crystalline Mo3Ca–a-Al2O3 interface by ML-r2SCAN (remark: a learned potential made the glass; this method failed a lab check) -> effective work function 3.48 eV